Output of a DFT surrogate for materials that may not exist (not simulated directly)

Task: estimate the ML-r2SCAN on a learned potential's paths result for Co migration by the vacancy mechanism in FeCoAl3 (Cmmm) (path: the easiest).
Answer: E_mig 2.17 eV